Compound & Functional & Remark & Electron barrier [eV] \\
\hline
Si–amorphous Ge₀.₅Nb₀.₅O₁.₉₃Be₀.₂₁ interface & ML-r2SCAN with hybrid band edges & a learned potential made the glass; this method failed a lab check & 0.62 \\
SiGe–amorphous Dy₀.₈Hf₀.₂O₁.₆ interface & ML-r2SCAN with hybrid band edges & a learned potential made the glass; this method failed a lab check; 4f levels left out & 2.00 \\
InP–amorphous Lu₀.₇Si₀.₃O₁.₆₅ interface & ML-r2SCAN with hybrid band edges, after melting in r2SCAN & this method failed a lab check & 2.92 \\
amorphous Hf0.7Zr0.3O2 on InGaSb2 & ML-r2SCAN with hybrid band edges & a learned potential made the glass; this method failed a lab check & 2.76 \\